Machine-learning estimates, not calculations

crystal	space group	case	functional	remark	result
rhombohedral LaAlO3	R-3c, #167	pair made of Be replacing La and In replacing Al (Be(La)–In(Al))	estimated HSE06	shallow levels aren't counted	trap level E_t − E_v (2+/1+) 0.23 eV
AlN	-	pair made of a Cl interstitial defect and a Mn interstitial defect (Cl(i)–Mn(i))	surrogate HSE06	-	association energy for (Cl(i)–Mn(i))²⁺ from Cl(i)¹⁺ + Mn(i)¹⁺ (> 0 is attractive) 0.34 eV
monoclinic ZrO2	P21/c, #14	N interstitial migration, 5+ charge state	ML-predicted HSE06	-	migration barrier 1.53 eV
2H-WS2	P63/mmc	O on S's site next to Sb on W's site	surrogate HSE06	-	association energy for E_F at midgap (> 0 is attractive) 0.2 eV
β-Ga2O3	C2/m	Ca on Ga's site next to a vacancy of Ga	ML-estimated HSE06	-	association energy for E_F at midgap (> 0 is attractive) 0 eV
HfZrO4	Pc	Be on Zr's site next to Y on Zr's site, an ordered alloy	ML-HSE06	-	association energy for neutral defects (> 0 is attractive) 1.4 eV
4H-SiC	P63mc, #186	pair made of In replacing C and S replacing Si (In(C)–S(Si))	surrogate HSE06	-	association energy for (In(C)–S(Si))¹⁻ from In(C)¹⁻ + S(Si)⁰ (> 0 is attractive) 1.44 eV
HfO2	P21/c	P migration by the vacancy mechanism, monoclinic, on O's site, paired with a vacancy of O, charge +3	ML-r2SCAN	-	migration barrier 2.3 eV
α-quartz GeO2	P3121, #152	Pd interstitial migration, 1+ charge state	ML-r2SCAN	-	migration barrier 0.43 eV
2H-WSe2	-	pair made of Be replacing W and a Cr interstitial defect (Be(W)–Cr(i))	ML-estimated HSE06	-	association energy for E_F at midgap (> 0 is attractive) 2.56 eV
ZnS	F-43m	Br migration by the interstitial mechanism, zinc-blende, charge -1	ML-r2SCAN	-	migration barrier 0.6 eV
hexagonal La2O3	P-3m1, #164	pair made of Ni replacing La and Sn replacing La (Ni(La)–Sn(La))	surrogate HSE06	-	association energy for (Ni(La)–Sn(La))²⁺ from Ni(La)¹⁺ + Sn(La)¹⁺ (> 0 is attractive) 0.28 eV
Ge	-	pair made of Te on a lattice site and a Cu interstitial defect (Te(Ge)–Cu(i))	ML-estimated HSE06	-	association energy for (Te(Ge)–Cu(i))³⁺ from Te(Ge)²⁺ + Cu(i)¹⁺ (> 0 is attractive) -0.57 eV
rutile SnO2	P42/mnm, #136	pair made of Ag replacing Sn and As replacing Sn (Ag(Sn)–As(Sn))	ML-estimated HSE06	-	association energy for (Ag(Sn)–As(Sn))⁰ from Ag(Sn)¹⁻ + As(Sn)¹⁺ (> 0 is attractive) 0.96 eV
zinc blende Si0.5Ge0.5	F-43m, #216	pair made of Ga replacing Ge and a K interstitial defect (Ga(Ge)–K(i)), long-range-ordered alloy	ML-estimated HSE06	-	association energy for E_F at the VBM (> 0 is attractive) 0.49 eV
alpha-Al2O3	R-3c, #167	pair made of Be replacing Al and Cu replacing Al (Be(Al)–Cu(Al))	surrogate HSE06	shallow levels aren't counted	trap level E_t − E_v (2+/1+) 0.29 eV